Estimated by a model fitted to DFT

α-BeO, nearest-neighbor Zn_Be–Fe_Be pair by ML-predicted HSE → association energy (positive means attraction) for Fe_Be (q = -1) + Zn_Be (q = 0) ⇌ (Fe_Be–Zn_Be) (q = -1) 0.36 eV
h-BN, nearest-neighbor Hf_B–C_B pair by ML-HSE → association energy (positive means attraction) for C_B (q = +1) + Hf_B (q = +1) ⇌ (C_B–Hf_B) (q = +2) -0.39 eV